Machine-learning estimates, not calculations

C15 PrMg2 (110)/chalcopyrite AgAlTe2 (110) interface by ML-r2SCAN+rVV10 (remark: this method failed a lab check: work of separation) => work of separation 1.69 J m⁻²
hexagonal Ti2InN (0001)/B2 HoRh (110) interface by ML-r2SCAN+rVV10 => work of separation 3.51 J m⁻²
Fm-3m HfC(100) on P4/mmm CuAu(110) by ML-r2SCAN+rVV10 => work of separation 2.23 J m⁻²
tetragonal V3B2 (100)/hexagonal ZnO (10-10) interface by ML-r2SCAN+rVV10 (remark: this method failed a lab check: work of separation) => work of separation 2.82 J m⁻²
Fd-3m CoCr2O4(111) on P63/mmc K3Sb(0001) by ML-r2SCAN+rVV10 => work of separation 1.52 J m⁻²
Cmcm Fe3Al2Si4(001) on P63/mmc ScTe(10-10) by ML-r2SCAN+rVV10 => work of separation 1.32 J m⁻²
fcc Al (111)/trigonal SrMg2As2 (0001) interface by ML-r2SCAN+rVV10 (remark: this method failed a lab check: work of separation) => work of separation 0.82 J m⁻²
L12 ThRh3 (100)/cubic SrCl2 (110) interface by ML-r2SCAN+rVV10 (remark: this method failed a lab check: work of separation) => work of separation 0.9 J m⁻²